At the ML-r2SCAN+SOC level, LiGaPo2 [I-42d, No. 122] shows a conduction band spin splitting parameter αc of 0.5155 eV Å. According to ML-DFT (r2SCAN), Ni4PdPt3 [P4mm, No. 99] has a ρλ along the worst axis of 10.2 ×10⁻¹⁶ Ω m². According to ML-DFT (r2SCAN), Mn2Ru3GaGe2 [P42/nnm] has a cohesive energy of the solid of 4.76 eV/atom. According to ML-DFT (r2SCAN), MgZr2O5 [Cmcm, No. 63] has an elastic constant C66 of 44.2 GPa. According to ML-DFT (r2SCAN), Sr2Pt2Zn [P1, No. 1] has a magnetic moment per atom of 0.000 μB/atom. According to ML-DFT (r2SCAN), Er3Ga7Co11Ge6 [C222, No. 21] has a hydrostatic bulk modulus of 141 GPa. At the ML-r2SCAN+U+rVV10 shifted to the HSE06 gap level, Ce2SF4 [R-3m, No. 166] shows a photon energy hν at the 1 per micron onset of direct absorption of 4.08 eV. At the ML-r2SCAN+rVV10 shifted to the HSE06 gap level, C18H18AuFe6NaO2S6 [P-1, No. 2] shows an optical constant n at 589 nm of 2.31.